{"compound": "Al3MnNb4YZr3", "space_group": "Fd-3m, No. 227", "system": "(331) surface plane", "method": "ML-r2SCAN", "surface energy γ [J/m²]": 1.9}
{"compound": "Li4MnNi3Sb4O15", "space_group": "P-1", "method": "ML-r2SCAN+U", "estimated E_g [eV]": 1.4}